Surrogate-model predictions

Compound, Symmetry, Case, Functional, Remark, Result
ferroelectric orthorhombic HfO2, -, Cu substitutional on Hf paired with Be at an interstitial site, ML-estimated HSE06 hybrid DFT, shallow levels aren't counted, (1+/0) donor level above the valence band 1.33 eV
3C-SiC, -, Li substitutional on Si paired with a Ni substitutional on C, ML-predicted HSE06 hybrid DFT, -, "Eb (Li_Si^0 + Ni_C^3+ -> (Li_Si-Ni_C)^3+, positive means attraction) 4.68 eV"
β-Ga2O3, C2/m, Ca substitutional on Ga paired with an O vacancy, ML-predicted HSE06 hybrid DFT, shallow levels aren't counted, (1+/1-) transition level above the valence band 3.27 eV
anatase TiO2, I41/amd, La on Ti's site next to a vacancy of Ti, ML-predicted HSE06 hybrid DFT, shallow levels aren't counted, acceptor ionization energy (0/1-) 1.31 eV
zinc blende GaAs, -, O substitutional on As paired with Cr at an interstitial site, surrogate HSE06 hybrid DFT, shallow levels aren't counted, (1+/0) donor level above the valence band 0.72 eV
Ti, P63/mmc, "Na migration by the vacancy mechanism, hcp, on Ti's site, paired with a vacancy of Ti", surrogate r2SCAN meta-GGA, -, migration barrier 0.94 eV
wurtzite AlN, P63mc, Y on Al's site next to interstitial Li, ML-HSE06 hybrid DFT, -, "Eb (Y_Al^0 + Li_i^1+ -> (Y_Al-Li_i)^1+, positive means attraction) 0.22 eV"
HfZrO4, Pc, "C on Hf's site next to Cu on Zr's site, an ordered alloy", ML-HSE06 hybrid DFT, -, "Eb (neutral pair from neutral constituents, positive means attraction) 1.36 eV"
zinc blende ZnS, F-43m, Hf substitutional on Zn paired with Cu at an interstitial site, ML-estimated HSE06 hybrid DFT, -, "Eb (neutral pair from neutral constituents, positive means attraction) 1 eV"
quartz (SiO2), P3_221, P substitutional on O paired with Li at an interstitial site, surrogate HSE06 hybrid DFT, -, "Eb (neutral pair from neutral constituents, positive means attraction) 4.84 eV"
beta-Si3N4, -, Ge substitutional on Si paired with a La substitutional on Si, ML-predicted HSE06 hybrid DFT, -, "Eb (Fermi level at the conduction band minimum, positive means attraction) -1.43 eV"
zinc blende SiGe, -, "Be substitutional on Ge paired with O at an interstitial site, alloy in an ordered configuration", surrogate HSE06 hybrid DFT, -, "Eb (neutral pair from neutral constituents, positive means attraction) 0.6 eV"
zincite (ZnO), -, S substitutional on O paired with a Si substitutional on O, surrogate HSE06 hybrid DFT, -, "Eb (S_O^0 + Si_O^4+ -> (S_O-Si_O)^4+, positive means attraction) 0.66 eV"
bixbyite In2O3, Ia-3, Sr substitutional on In paired with a Ta substitutional on In, ML-estimated HSE06 hybrid DFT, -, "Eb (Fermi level in the middle of the gap, positive means attraction) 0.97 eV"
antiferrodistortive TiSrO3, -, P substitutional on Ti paired with a Sc substitutional on Ti, ML-HSE06 hybrid DFT, -, "Eb (neutral pair from neutral constituents, positive means attraction) 3.04 eV"
wurtzite GaN, P63mc, Ca on Ga's site next to Hf on Ga's site, surrogate HSE06 hybrid DFT, shallow levels aren't counted, (1+/0) donor level above the valence band 0.15 eV
bulk 2H-WSe2, P6_3/mmc, "interstitial As (As_i) diffusion, 1- charge state", surrogate HSE06 hybrid DFT, -, migration barrier 0.99 eV
alpha-Al2O3, R-3c, Cl on O's site next to Sr on Al's site, ML-HSE06 hybrid DFT, -, "Eb (Cl_O^1- + Sr_Al^1- -> (Cl_O-Sr_Al)^2-, positive means attraction) 0.49 eV"
C-type Y2O3, -, Al substitutional on Y paired with a P substitutional on Y, surrogate HSE06 hybrid DFT, shallow levels aren't counted, (3+/2+) triple donor level above the valence band 0.59 eV
wurtzite BeO, P6_3mc, Cl substitutional on O paired with Cu at an interstitial site, ML-predicted HSE06 hybrid DFT, shallow levels aren't counted, acceptor ionization energy (0/1-) 8.5 eV
zinc blende InP, -, B substitutional on In paired with a Ti substitutional on In, ML-predicted HSE06 hybrid DFT, -, "Eb (neutral pair from neutral constituents, positive means attraction) -0.02 eV"
A-La2O3, -, Hf substitutional on La paired with a Zn substitutional on La, ML-predicted HSE06 hybrid DFT, -, "Eb (Hf_La^1+ + Zn_La^1- -> (Hf_La-Zn_La)^0, positive means attraction) 0.47 eV"
zinc blende CdTe, F-43m, "diffusion of Cd-site Ti via Cd vacancies, 2- charge state", ML-estimated r2SCAN meta-GGA, -, migration barrier 1.5 eV
rhombohedral AlLaO3, R-3c, C substitutional on La paired with a Ca substitutional on La, estimated HSE06 hybrid DFT, -, "Eb (Fermi level at the valence band maximum, positive means attraction) 0.44 eV"